GaF3 (01-12) (R-3c)/RbLaO2 (0001) (R-3m) heterojunction by ML-r²SCAN+rVV10 with HSE06 band edges -> valence band offset of the film with respect to the substrate -6.08 eV